Learned estimates of DFT results.

an ML model of a dielectric-dependent hybrid+SOC gives β-Al0.75In0.5Ga0.75O3/β-AlGaO3 on β-Al1.25In0.5Ga0.25O3(−201) (remark: this method failed a lab check) a hole barrier from the first layer into the second of 0.4 eV.

ML-r2SCAN meta-GGA gives amorphous TiO₂-doped SiO₂ (3 mol% TiO₂) (remark: a learned potential made the glass) a formation energy of -2.9 eV/atom.

ML-GGA-PBEsol gives a neutral vacancy on the potassium sublattice (V_K) in orthorhombic KY2NiC5 in Pmn2_1, No. 31 (in the potassium-rich limit) a formation energy of 1.0 eV.

ML-r2SCAN meta-GGA predicts that the Ni2In/c-BN(001) interface has an interface energy of 4.2 J/m².

ML-HSE06 hybrid DFT gives P on As's site in In27AsP26 in F-43m (remark: further charges may be stable) a transition level above valence band (+1/0) of 0.0 eV.

ML-r2SCAN+rVV10 with HSE06 band edges gives a vacancy on the magnesium sublattice (V_Mg) in cubic ordered Mg0.125Cd0.875Te in F-43m, No. 216 (Δμ at the growth limit of lowest defect ΔHf) (remark: further charges may be stable) a formation energy with Fermi level in mid gap of 1.2 eV.

ML-r2SCAN+rVV10 predicts that hexagonal Na5Ir4F in P6_3/mmc, No. 194 has a formation energy of -0.4 eV/atom.

ML-r2SCAN+rVV10 with HSE06 band edges gives a P6_3/mmc Ti2AlN(0001) contact on R-3m NaInSe2(10-11) (remark: this method failed a lab check) an electron barrier of 0.1 eV.

ML-r2SCAN+rVV10 with HSE06 band edges predicts that P63/mmc Na3Sb(10-10) on F-43m GaSb(110) has a valence offset (film less substrate) of -0.3 eV.

ML-HSE06 hybrid DFT predicts that rhombohedral IrNb3(PO4)6 in R3, No. 146 has a predicted band gap of 2.2 eV.

ML-r2SCAN+rVV10 predicts that V(110) on Si-ended La2SiO5(010) (X1 oxyorthosilicate structure) (remark: this method failed a lab check) has a work of separation of 1.7 J/m².

ML-r2SCAN meta-GGA gives tetragonal Hf2Te12N in P4mm, No. 99 a bulk modulus of 22 GPa.

ML-r2SCAN meta-GGA predicts that a neutral Ni vacancy in ScNi2Ge2 in I4/mmm (Ni-rich) has a formation energy of 0.8 eV.

an ML model of the study of a defect (r2SCAN, against HSE06's band edges) predicts that an aluminum atom occupying a tin lattice site (Al_Sn) in tetragonal ordered CdSn0.5Si0.5P2 in I-4, No. 82 (remark: further charges may be stable) has a defect's formation energy in mid-gap, under the growth that favours it of 0.1 eV.

ML-r2SCAN+rVV10 gives amorphous Al84Ti11Si5 oxynitride with 50% N (remark: a learned potential made the glass) a Young's modulus of 192 GPa.

ML-r2SCAN+rVV10 with HSE06 band edges gives a P-6m2 niobium nitride (10-10) contact on P3_121 gallium arsenate (01-12) (remark: this method failed a lab check) an electron barrier of 1.6 eV.

ML-r2SCAN+rVV10 gives Fm-3m Li3Sb(100) on P212121 GeF2(011) (remark: this method failed a lab check) a work of separation of 1.2 J/m².

ML-r2SCAN meta-GGA predicts that cubic AgMgAsS3 in P2_13, No. 198 has a hole mass of 4 m_e.

ML-HSE06 hybrid DFT predicts that an indium atom occupying a cadmium lattice site (In_Cd) in tetragonal cadmium germanium nitride (CdGeN2) in I-42d, No. 122 (remark: further charges may be stable) has a transition level above valence band (+1/0) of 2.0 eV.

ML-r2SCAN, quasi-harmonic to first order predicts that hexagonal ZnAg3AsS5 in P6_3mc, No. 186 has a mean linear thermal expansion at 300 K by r2SCAN of 11 10⁻⁶/K.

ML-r2SCAN+rVV10 with HSE06 band edges gives a Pbcn dimolybdenum carbide (101) contact on I-4m2 KGa3(110) (remark: this method failed a lab check) an electron barrier of 0.4 eV.

ML-r2SCAN meta-GGA predicts that orthorhombic ordered Mg0.5Zn0.5S in Pna2_1, No. 33 has a hole mass of 1.5 m_e.

ML-r2SCAN meta-GGA gives the (11-21) facet of hexagonal ThRu2Ga3 in P6/mmm, No. 191 a surface energy of 1.4 J/m2.

ML-r2SCAN meta-GGA gives triclinic Cu2Th3S7 in P1, No. 1 a mean electron effective mass of 1.3 m_e.

ML-RPBE gives the (0 0 1) facet of tetragonal PbMg24Zn4Ni3O32 in I4/mmm, No. 139 an adsorption energy of N by RPBE of 2.2 eV.

ML-r2SCAN+rVV10 with HSE06 band edges predicts that the purple plague (111)–monolayer lead iodide interface (remark: this method failed a lab check) has an electron barrier of -0.2 eV.

ML-GGA-PBEsol predicts that the (1 0 3) facet of tetragonal BiV2Pd2 in I4/mmm, No. 139 has a work function of 4.2 eV.

ML-r2SCAN+rVV10 gives the (1 1 1) facet of orthorhombic La12Co5Pd in Amm2, No. 38 a surface energy of 0.8 J/m2.

ML-r2SCAN+rVV10 predicts that monoclinic C7H7ClN4 in P2_1/c, No. 14 has a formation energy of 0.0 eV/atom.

ML-r2SCAN meta-GGA predicts that Ca3Pt8Ga3 in C2/m has a plasma frequency of 3.4 eV.

ML-HSE06 hybrid DFT predicts that the (01-12) facet of rhombohedral Ca3MoO6 in R-3, No. 148 (from the bulk band edges) has an ionization energy of 5.8 eV.

ML-r2SCAN meta-GGA predicts that the (1 0 0) facet of tetragonal Ce5Si4 in P4_12_12, No. 92 has a work function of 3.0 eV.